# A fitted model's guesses for possibly hypothetical materials

ML-r2SCAN with HSE06 band edges gives an As vacancy defect in BaIn4Si6Hg2Ge5As10 (P-1, #2) (in the growth that favours it most) (remark: further charges may be stable) a defect formation enthalpy with the Fermi energy at midgap of 1.7 eV.
ML-r2SCAN with HSE06 band edges predicts that a Be-on-Sc antisite in BeSc2Se4 (Fd-3m, #227) (in the growth that favours it most) (remark: further charges may be stable) has a defect formation enthalpy with the Fermi energy at midgap of 1.2 eV.
ML-r2SCAN with HSE06 band edges gives a Ge vacancy defect in Ge2Si4As (P-3m1, #164) (in the growth that favours it most) (remark: further charges may be stable) a defect formation enthalpy with the Fermi energy at midgap of 2.1 eV.
an ML model of the study of a defect (r2SCAN, against HSE06's band edges) predicts that a Pd dopant on a B site in CaGa3BN6 (P4/m, #83) (remark: further charges may be stable) has an E_f(defect) at E_F = (E_V + E_C)/2 for the most favorable chemical potentials of 3.6 eV.
ML-r2SCAN with HSE06 band edges predicts that a Se vacancy defect in Gd6SeO12 (R-3, #148) (in the growth that favours it most) (remark: further charges may be stable) has a defect formation enthalpy with the Fermi energy at midgap of 6.6 eV.
ML-r2SCAN with HSE06 band edges predicts that a S-on-Ti antisite in Y2TiS5 (Pnma, #62) (in the growth that favours it most) (remark: further charges may be stable) has a defect formation enthalpy with the Fermi energy at midgap of 2.0 eV.
ML-r2SCAN+rVV10 with HSE06 band edges gives an As interstitial in Rb4ZnAs2 (R-3m, #166) (in the growth that favours it most) (remark: further charges may be stable) a defect formation enthalpy with the Fermi energy at midgap of 0.9 eV.
ML-r2SCAN with HSE06 band edges gives a Pm dopant on a Mg site in magnesium metagermanate (MgGeO3) (C2/c, #15) (in the growth that favours it most) (remark: further charges may be stable) a defect formation enthalpy with the Fermi energy at midgap of 0.8 eV.